Machine-learning estimates, not calculations

formula	theory	work of separation W_sep [J/m²]
rhombohedral Ba₃Nb₂O₈ (011̄2)/tetragonal CaHCl (001) interface	ML-predicted r2SCAN+rVV10	0.44
cubic GaSb (110)/cubic Ca₂Ta₂O₇ (110) interface	ML-predicted r2SCAN+rVV10	0.42